Within ML-PBEsol, Li2(CO2)(C2O4) [P-1, triclinic] is found to have a bulk modulus of 30.2 GPa. Within ML-r2SCAN+rVV10 with HSE06 band edges, ML PbI2 contacted by ZrSiS (remark: this method failed a lab check) is found to have an electron barrier height of 0.59 eV. Within ML-r2SCAN, PtBi on GaAs(110) is found to have an areal energy density of the interface of 0.59 J m-2. the Mg5SnGePt8S5 (101) surface [C2/m, monoclinic] was studied in ML-r2SCAN, where its vacuum work function equals 4.57 eV. Within ML-r2SCAN, the LuGaTiO5 (011) surface [Pnma, orthorhombic] is found to have a VBM depth below vacuum of 6.65 eV. a-GeSiSe (atomic ratio Ge:Si:Se = 25:29:46) was studied in ML-r2SCAN+D3 (remark: a learned potential made the glass), where its formation energy equals -0.15 eV atom⁻¹. Within ML-r2SCAN, SrGe [Pnma] is found to have a ρ(300 K) of 49 μΩ-cm. Within ML-r2SCAN+rVV10, the (01-12) surface of Zn5Sn [P-3m1] is found to have a specific surface energy of 0.66 J m-2. Within ML-HSE06 with spin–orbit coupling, the interface of CdSe0.5S0.5 with GaSb on a (001) InP substrate (remark: this method failed a lab check) is found to have a hole barrier from CdS0.5Se0.5 into GaSb of -1.81 eV. a-Sn–Al–Si–Ti–O (16.8 at.% Sn, 9.8 at.% Al, 6.6 at.% Si, 1.7 at.% Ti and 65 at.% O) was studied in ML-r2SCAN+rVV10 (remark: a learned potential made the glass), where its modulus of elasticity equals 120 GPa. Within ML-r2SCAN, the IrSnI5 (041) surface [C2/m, monoclinic] is found to have a specific surface energy of 0.05 J m-2. Within ML-r2SCAN, Sb(HCO2)3 [R3m, rhombohedral] is found to have a predicted bandgap energy of 4.32 eV.